These notes report only estimates from a machine-learned model of what the named methods would give, not calculations or measurements. Some random noise has been added.

Result for an overlayer of In(101) on ScPO4(100) (zircon structure) with an amount of P equivalent to 0.38 ML at the buried interface (remark: not checked against measurements), estimated r2SCAN level, relaxed separation energy per unit area: about 0.23 J/m².
In this work, the binding energy for a pair of adjacent defects in Si2N2O comprising a vacancy on the Si sublattice and one Te atom in place of a host O atom (remark: all defects neutral) at the estimated HSE06 level is 6.6 eV.
According to estimated r2SCAN, the relaxed work of separation (impurity left on the energetically preferred surface) for the interface between Pd(001) and corundum-type Al2O3(11-20) containing F at a coverage of 0.44 ML (remark: not checked against measurements) equals about 2.11 J/m².
This section concerns the 1NN complex of a single Si vacancy with Ag occupying one Ge site in SiGe, ordered as zinc blende (the real alloy is random), whose pairing energy (isolated neutral defects minus neutral pair, positive if bound) in estimated HSE06 is 1.4 eV.
Estimated r2SCAN | Au(111) bonded to B-ended TiB2(0001) (aluminium diboride structure) with O at 1.14 monolayer coverage in between (remark: not checked against measurements) | relaxed work of adhesion | 0.0 J/m²
When Cd substituting for Si with the Co_Ge substitutional defect as its nearest neighbour in SiGe, ordered as zinc blende (the real alloy is random) is treated with estimated HSE06, the defect-pair binding energy (all species neutral, positive for attraction) is 0.23 eV.
Property: binding energy; system: substitutional As on the C site adjacent to an interstitial Cr atom in 3C-SiC (remark: all defects neutral); estimated HSE06 value: 0.43 eV.
The short answer is that the estimated HSE06 association energy (energy released on pairing, with all species neutral) for one Sb atom in place of a host O atom and substitutional Si on the Ge site side by side in GeO2 (P42/mnm) is about -0.4 eV.
For reference, the estimated r2SCAN+rVV10 work of separation for PtCoO2(01-12) (delafossite structure) covered first with 2.9e14 C atoms per square centimetre and then with Rh(111) (remark: this method has passed no lab check, and failed one on pairs that react) is 2.4 J/m².
The estimated HSE06 prediction for the pair binding energy (neutral charge states, negative if unbound) of the nearest-neighbour configuration of one Pt atom in an interstitial position and the Au-on-Ge substitution in germanium is 1.0 eV.
The estimated r2SCAN result for the work of adhesion (energy per area to part the interface into relaxed surfaces, leaving the impurity where the energy is lower) of the Sn(100)-on-fluorite-type CoSi2(110) interface carrying O at 0.58 monolayer coverage (remark: not checked against measurements) is 0.8 J/m2.
Going by estimated HSE06, the binding energy (cost of moving the two defects far apart, all species neutral) for a single Ni interstitial directly beside the Mn_Si substitutional defect in SiGe should be 1.4 eV.
What does estimated r2SCAN give for the relaxed work of adhesion of the Pb(001)/Mo2C(111) (ζ-Fe2N structure) stack with 0.58 ML of B between the layers (remark: not checked against measurements)? about 1.2 J/m2.
For W(110) on rutile-type IrO2(100) with 1.4e15 atoms/cm² of S between them (remark: not checked against measurements), we find the estimated r2SCAN film-substrate work of separation (including relaxation, with the impurity remaining on the surface where it is more stable) to be 0.7 J/m².
Estimated HSE06 predicts the neutral complex binding energy for the 1NN complex of substitutional Pd on the La site with the Co interstitial in rhombohedral LaAlO3 to be 3.0 eV.
The value we adopt for the estimated HSE06 binding energy (energy released when two neutral defects form a neutral pair) of a defect pair in monolayer WSe2 with Pd at a site normally held by W next to an empty Se lattice site is about 1.7 eV.
